formula & theory & remark & Schottky barrier height for electrons [eV] \\
\hline
monolayer α-In2Se3 (tetrahedral In down) on Ni(111) & ML-r2SCAN+rVV10 with HSE06 band edges & this method failed a lab check & 0.25 \\